Q: What does ML-r2SCAN give for the (1 0 0) surface of TaGaAl2 (I-4m2, no. 119)?
A: The surface energy is 1.87 J/m2.